Read every value below as a machine-learned estimate of what the stated method would give, not as a calculation or measurement. Some random noise has been added.

Within surrogate r2SCAN, the relaxed separation energy per unit area for Ag(111) in contact with rock salt-type ZrN(001) across an interface containing 1.9 C atoms per square nanometre (remark: not checked against measurements) comes to about 1.2 J/m².
In surrogate r2SCAN, the relaxed interfacial work of separation associated with the Ag(111)/Ca-ended orthorhombic perovskite-type CaSnO3(010) boundary decorated with N at an areal density of 5.3 nm^-2 (remark: not checked against measurements) is about 0.1 J/m2.
Note on a layer of Mo(110) on a substrate of NbC(001) (rock salt structure) with an amount of C equivalent to 1/3 ML sandwiched between them (remark: not checked against measurements): relaxed film-substrate work of separation with surrogate r2SCAN is 2.52 J/m2.
Modelling Rh(111) deposited over 9.1e14 F atoms per square centimetre on TiO2(110) (rutile structure) (remark: not checked against measurements) with surrogate r2SCAN, one finds that the work of separation (relaxed, with the impurity staying on whichever surface gives the lower energy) is 1.0 J/m².
Using surrogate r2SCAN+rVV10, we find that the work of separation (relaxed, with the impurity staying on whichever surface gives the lower energy) for Sn(100) on rock salt-type LiF(001) with an amount of Cl equivalent to 0.62 ML between them (remark: this method failed a lab check: a work of adhesion's change between two substrates) is about 0.28 J/m2.
For a system consisting of In(101)/β-gallia-type Al2O3(100) with a sheet density of 1.2e15 O atoms per cm² between film and substrate (remark: not checked against measurements), the surrogate r2SCAN relaxed work of separation (impurity left on the energetically preferred surface) is 0.9 J/m².
Applied to the Al(001)/C40-type TaSi2(11-21) stack with P at a coverage of 0.53 ML between the layers (remark: not checked against measurements), surrogate r2SCAN gives the relaxed work of separation (cost per unit area of detaching the film, with the impurity on the more favourable face) as 0.81 J/m2.
Here the relaxed interfacial work of separation for an interface holding 0.92 ML of P between Pt(111) and fluorite-type CeO2(111) (remark: this method failed a lab check: a work of adhesion's change between two substrates) is given by surrogate r2SCAN+rVV10 as 1.09 J/m².
When TiO2-ended cubic perovskite-type SrTiO3(001) coated with Ta(110), with N at an areal density of 12.5 nm^-2 at the boundary (remark: this method failed a lab check: a work of adhesion's change between two substrates) is treated with surrogate r2SCAN+rVV10, the film-substrate work of separation (including relaxation, with the impurity remaining on the surface where it is more stable) is 1.14 J/m².
The predicted interfacial work of separation for rutile-type SnO2(100) covered first with Cl at 0.71 monolayer coverage and then with Ni(111) (remark: this method failed a lab check: a work of adhesion's change between two substrates), using surrogate r2SCAN+rVV10, is 0.7 J/m².
The predicted separation energy per unit area (after relaxation, impurity kept on the side that minimizes the energy) for Ag(111) in contact with rhenium diboride-type ReB2(11-20) across an interface containing Si at 8.0 atoms per nm² (remark: this method has passed no lab check, and failed one on pairs that react), using surrogate r2SCAN+rVV10, is 1.7 J/m².
Going by surrogate r2SCAN+rVV10, the relaxed separation energy per unit area for the Ni(111)/N-ended Ta2N(11-21) (ε-Fe2N structure) junction incorporating F impurities at 1.1e15 cm⁻² (remark: this method has passed no lab check, and failed one on pairs that react) should be about 0.5 J/m².
At the surrogate r2SCAN level, the relaxed work of separation (cost per unit area of detaching the film, with the impurity on the more favourable face) for the Mo(110)-on-TaN-ended Ta2N(11-21) (ε-Fe2N structure) interface carrying a sheet density of 7.8e14 N atoms per cm² (remark: not checked against measurements) is 3.7 J/m².
Within the surrogate r2SCAN+rVV10 approximation, the work of adhesion (energy per area to part the interface into relaxed surfaces, leaving the impurity where the energy is lower) for a layer of Al(111) on a substrate of MoSi2(001) (molybdenum disilicide structure) with Mg impurities at 6.1e14 cm⁻² sandwiched between them (remark: this method has passed no lab check, and failed one on pairs that react) takes the value about 1.8 J/m².
Next is the interface between TiN(001) and B-ended aluminium diboride-type MgB2(0001) containing 2.0 atoms/nm² of C (remark: this method has passed no lab check, and failed one on pairs that react), where surrogate r2SCAN+rVV10 puts the relaxed work of separation at about 1.8 J/m².
